formula	theory	remark	static dielectric constant ε_0
a-Zr0.6Ga0.4O1.8	ML-DFT (r2SCAN)	a learned potential made the glass	18.7
amorphous As77Zn19Ga4 oxide	ML-DFT (r2SCAN)	a learned potential made the glass	9.0
a-Zn0.64Sn0.21Mg0.15O1.21	ML-DFT (r2SCAN)	a learned potential made the glass	13.2
a-Zr0.87Sr0.11Si0.02O1.89	ML-DFT (r2SCAN)	a learned potential made the glass	21.9